- (110)-oriented Mn2VTe4 surface (C2/m): ML-RPBE adsorption energy of N by RPBE 1.05 eV
- TiVIr2 (Cmcm), (110) surface: ML-RPBE adsorption energy of H by RPBE -0.53 eV
- Cd in Al at 700 K: ML-r2SCAN free energy of segregation to grain boundaries -0.37 eV
- LiSrCuO2 (Cm): ML-r2SCAN bulk modulus 76 GPa
- ErVAg4Rh4 (Cmc21), neutral Er vacancy, Er-rich: ML-r2SCAN defect formation energy 4.59 eV
- K2PtS2(001) on top of tantalum oxynitride (11-1): ML-r2SCAN+rVV10 (remark: this method failed a lab check) work of separation 0.46 J/m²
- largely disordered BaTa/hafnium silicate, with 7 interfacial O atoms per nm²: ML-r2SCAN (remark: a learned potential made the glass) unrelaxed work of separation 2.30 J/m²
- pyrochlore Y2V2O7, Y/V site exchange, charge: 0: ML-r2SCAN+U energy to exchange two nearby atoms 2.09 eV
- crystalline TaN on amorphous ZrO2: ML-r2SCAN (remark: a learned potential made the glass) unrelaxed work of separation 1.39 J/m²
- Zr2Se5 (Pmmn): ML-r2SCAN+rVV10 bulk modulus 43.6 GPa
- AgZrPS4 (Pna21): ML-HSE06 estimated band gap 1.93 eV
- glassy Zn19.7B18Si5.2O57.1: ML-r2SCAN+rVV10 (remark: a learned potential made the glass) Young's modulus 67 GPa
- ZnZr/hafnium silicate: ML-r2SCAN (remark: a learned potential made the glass) unrelaxed work of separation 1.67 J/m²
- (11-26)-oriented ScHf3Zr2 surface (P6mm): ML-r2SCAN work function 3.47 eV
- 2L-Li2WSe4: ML-r2SCAN+rVV10 (remark: this method failed a lab check) work of separation 0.205 J/m²
- NaAgO2 (P21/c), neutral O vacancy, O-rich: ML-r2SCAN defect formation energy 1.32 eV